At the ML-DFT (r2SCAN) level, crystalline Zr3ScC4 on a HfO2 substrate, with 2 O/nm² at the interface (remark: a learned potential made the glass) shows a unrelaxed work of separation of 3.85 J/m².